Surrogate-model predictions

| Formula | Symmetry | System | Functional | Result |
|---|---|---|---|---|
| polar orthorhombic HfO2 | - | nearest-neighbor pair of a Zr_Hf substitution and W on the Hf site | ML-HSE06 | binding energy (positive if they attract) (W_Hf(+1) + Zr_Hf(0) → W_Hf–Zr_Hf(+1)) 0.03 eV |
| alpha-Al2O3 | R-3c | Se at a site normally held by O with interstitial Cr as its nearest neighbour | surrogate HSE06 | fixed-charge binding energy (q = +1) 0.39 eV |
| 4H-SiC | P63mc | oxygen at a carbon site next to platinum replacing a carbon atom | ML-predicted HSE06 | binding energy in the neutral charge state 2.05 eV |
| InGaZnO4 | P2/m | H_i-Li_i complex, an ordered alloy | surrogate HSE06 | binding energy of the neutral pair -0.17 eV |
| diamond cubic Si | Fd-3m | nearest-neighbor pair of a Fe_i interstitial and an extra, interstitial cobalt atom | ML-estimated HSE06 | stabilization energy of the pair in Co_i(+1) + Fe_i(+1) → Co_i–Fe_i(+2) -0.18 eV |
| alpha-quartz SiO2 | P3221 | Nb_Si-Zn_Si complex | ML-predicted HSE06 | binding energy for all-neutral constituents 4.43 eV |
| zinc-blende GaAs | - | complex of a single Ti atom replacing Ga and F occupying one As site at nearest-neighbour separation | ML-estimated HSE06 | binding energy when E_F lies at the conduction band's bottom 0.93 eV |
| zinc-blende AlAs | - | P substituting for As beside Na on the Al site | surrogate HSE06 | binding energy of the neutral pair 0.46 eV |
| C | Fd-3m | Cl_i defect as a nearest neighbour of a single P atom replacing C | ML-predicted HSE06 | reaction energy gain for P_C(+1) + Cl_i(+1) → P_C–Cl_i(+2) -1.18 eV |
| zincite (ZnO) | - | interstitial N with a single Li interstitial as its nearest neighbour | ML-HSE06 | energy gain upon Li_i(+1) + N_i(0) → Li_i–N_i(+1) 0.39 eV |
| molybdenite (MoS2) | P63/mmc | Ti on the Mo sublattice and the Ti-on-Mo substitution side by side | ML-predicted HSE06 | binding energy (positive if they attract) (Fermi level at the valence band's top) 0.12 eV |
| wurtzite BeO | - | C_O-H_i pair | estimated HSE06 | binding energy evaluated at the conduction band's bottom -0.8 eV |
| argutite (GeO2) | - | Ca_Ge substitutional defect immediately neighbouring Sb at a site normally held by Ge | ML-estimated HSE06 | binding energy (positive if they attract) (Ca_Ge(-1) + Sb_Ge(+1) → Ca_Ge–Sb_Ge(0)) 0.59 eV |
| wurtzite AlN | P63mc | S on N's site next to interstitial Li | ML-HSE06 | fixed-charge binding energy (q = +1) 0.26 eV |
| monoclinic ZrO2 | - | nearest-neighbor pair of interstitial H and Fe substituting for Zr | ML-estimated HSE06 | neutral complex dissociation energy 4.3 eV |
| monoclinic Ga2O3 | - | 1NN complex of one Al atom in place of a host Ga atom with Fe at an interstitial site | ML-predicted HSE06 | binding energy (positive if they attract) (Al_Ga(0) + Fe_i(0) → Al_Ga–Fe_i(0)) 0 eV |
| Hf0.5Zr0.5O2 in hafnia's polar orthorhombic form, with Hf and Zr in alternate (001) planes | - | Cd at a site normally held by Hf in the first coordination shell of K at a site normally held by Hf | ML-predicted HSE06 | pair binding energy (Cd_Hf(0) + K_Hf(+1) → Cd_Hf–K_Hf(+1)) 1.05 eV |
| wurtzite GaN | P63mc | 1NN complex of one Nb atom in place of a host Ga atom with a single P atom replacing N | ML-HSE06 | binding energy associated with Nb_Ga(+1) + P_N(0) → Nb_Ga–P_N(+1) 0.24 eV |
| zinc-blende ZnSe | - | In occupying one Zn site directly beside one Zr atom in place of a host Zn atom | ML-HSE06 | charge-conserving binding energy for In_Zn(+1) + Zr_Zn(+2) → In_Zn–Zr_Zn(+3) -0.61 eV |
| bixbyite In2O3 | - | C_In-H_i pair | surrogate HSE06 | binding energy (positive if they attract) (Fermi level at the host's own trapped hole's level) 0.83 eV |